1. Ge4Sb31Te65 glass (at.%): ML-r2SCAN with HSE06's shift (remark: a learned potential made the glass; this method failed a lab check) estimated Tauc gap 0.62 eV
2. (Al2O3)0.91(Sc2O3)0.09 glass: ML-r2SCAN with HSE06's shift (remark: a learned potential made the glass; this method failed a lab check) estimated Tauc gap 5.90 eV
3. amorphous Bi53Si47 oxide: ML-r2SCAN with HSE06's shift (remark: a learned potential made the glass; this method failed a lab check) estimated Tauc gap 4.00 eV
4. (Ga2O3)0.316(GeO2)0.487(WO3)0.197 glass: ML-r2SCAN with HSE06's shift (remark: a learned potential made the glass; this method failed a lab check) estimated Tauc gap 4.35 eV
5. B0.65Ca0.15Zr0.14Y0.06O0.876N0.412 glass: ML-r2SCAN with HSE06's shift (remark: a learned potential made the glass; this method failed a lab check) estimated Tauc gap 4.26 eV
6. Si0.72Mg0.28O0.259N0.974 glass: ML-r2SCAN with HSE06's shift (remark: a learned potential made the glass; this method failed a lab check) estimated Tauc gap 4.66 eV
7. (Al2O3)0.316(BaO)0.342(HfO2)0.237(TiO2)0.105 glass: ML-r2SCAN with HSE06's shift (remark: a learned potential made the glass; this method failed a lab check) estimated Tauc gap 4.81 eV
8. (Ta2O5)0.413(SrO)0.413(Nb2O5)0.175 glass: ML-r2SCAN with HSE06's shift (remark: a learned potential made the glass; this method failed a lab check) estimated Tauc gap 4.60 eV
9. a-Bi-Te-Zn-Sr-O (cation ratio Bi:Te:Zn:Sr = 50:41:5:4): ML-r2SCAN with HSE06's shift (remark: a learned potential made the glass; this method failed a lab check) estimated Tauc gap 3.47 eV
10. (Al2O3)0.532(B2O3)0.303(ZrO2)0.165 glass: ML-r2SCAN with HSE06's shift (remark: a learned potential made the glass; this method failed a lab check) estimated Tauc gap 5.70 eV
11. (Ta2O5)0.6(SiO2)0.192(ZrO2)0.144(TiO2)0.064 glass: ML-r2SCAN with HSE06's shift (remark: a learned potential made the glass; this method failed a lab check) estimated Tauc gap 4.69 eV
12. (HfO2)0.667(B2O3)0.26(Al2O3)0.073 glass: ML-r2SCAN with HSE06's shift (remark: a learned potential made the glass; this method failed a lab check) estimated Tauc gap 5.87 eV